Estimates, from a fitted model

Columns: ML-estimated elastic constant C12 [GPa]; ML-estimated coefficient of thermal conductivity [W/(m K)]; ML-estimated Debye temperature [K]; ML-estimated T_m [kelvins]
Cs0.97Rb0.03F = 13.4, 0.77, 172, 950
CrHNbO6 = 28.4, 2.60, 336, 880
Ru0.9Ir0.1 = 183, 80, 516, 2500
YCd3P3 = 44.6, 3.08, 286, 1300
YbGa3 = 31.5, 29.9, 260, 1100
MoSb0.01Nb0.99V = 165, 45.7, 358, 2200
Pd0.87Rh0.13 = 171, 59, 291, 1700
MgGe (#221) = 29.6, 22.9, 324, 950
InTi3 = 88, 6.9, 357, 1700
Fe2.925Ca0.081Mg0.0676Cd0.0014Al1.9Si3O12 = 111, 4.29, 713, 1700
ZrTaV = 99, 14.7, 206, 1900
W0.03Re0.97 = 273, 41.1, 407, 3400
Ir0.09Pt0.91 (#225) = 226, 44.5, 235, 1900
CoH3 = 49.5, 18.9, 644, 730
NbReMo = 179, 43.0, 375, 2600
LaTaCd4Ge2O12 = 100, 1.50, 356, 1700